MnTiC₂ (No. 141) by ML-r²SCAN -> CIE L* 76
W₄GaN₂Sb (No. 187) by ML-r²SCAN -> CIE L* 79
TaRhGa₂ (No. 123) by ML-r²SCAN -> CIE L* 78
Ni₆CuAl₅ (No. 71) by ML-r²SCAN -> CIE L* 72
Mn₂V₂Cu₆NiPd (No. 65) by ML-r²SCAN -> CIE L* 81
ErAl2 (Fd-3m) by ML-r²SCAN -> CIE L* 84
Pr₇Ni₄InGe₁₂ (No. 123) by ML-r²SCAN -> CIE L* 77
Mn₂NiAuN (No. 123) by ML-r²SCAN -> CIE L* 75